compound & space group & case & functional & remark & result \\
\hline
FeAlMgCl$_{8}$ & C2/c, No. 15 & - & ML-r²SCAN+rVV10 & - & predicted E$_{g}$ 1.63 eV \\
Ga$_{4}$ZnIr & I4/mcm, No. 140 & - & ML-DFT-r2SCAN & - & Drude plasma frequency 4.58 eV \\
single-layer arsenene/Ca$_{2}$N & - & - & ML-r²SCAN+rVV10 & - & work of adhesion W$_{adh}$ for rigid separation 1.72 J/m2 \\
Sr$_{2}$Nb$_{2}$O$_{7}$ & P4$_{1}$2$_{1}$2, No. 92 & - & ML-G0W0 with spin-orbit coupling & - & predicted E$_{g}$ 4.68 eV \\
Ti8CrCo2Pt14Au7 & Fddd & - & ML-DFT-r2SCAN & - & shear modulus μ 73 GPa \\
amorphous Ga53Zr30Si17 oxide & - & - & ML-r²SCAN+rVV10 & a learned potential made the glass & Young's modulus E 107 GPa \\
Al3AsTe6 & P-1 & - & ML-r²SCAN+rVV10 & - & shear modulus μ 10.2 GPa \\
monolayer PtS2 on Td-MoTe2 & - & - & ML-r²SCAN+rVV10 with HSE06 band edges & this method failed a lab check & E$_{c}$ − E$_{F}$ at the interface 0.71 eV \\
K$_{2}$U$_{3}$O$_{14}$Te$_{2}$ & P-1, No. 2 & - & ML-G0W0 with spin-orbit coupling & - & predicted E$_{g}$ 4.62 eV \\
amorphous TiO$_{2}$-BaO-HfO$_{2}$-SiO$_{2}$ (molar ratio 45:27:15:13) & - & - & ML-r²SCAN+rVV10 & a learned potential made the glass & ΔE$_{form}$ -3.39 eV/atom \\
YSc$_{3}$Al$_{4}$O$_{12}$ & P4/mbm, No. 127 & (102)-oriented surface, from the bulk band edges & ML-DFT-HSE06 & - & ionisation energy 7.58 eV \\
single-layer WSi$_{2}$N$_{4}$/TaC(100) & - & - & ML-r²SCAN+rVV10 & - & work of adhesion W$_{adh}$ for rigid separation 0.44 J/m2 \\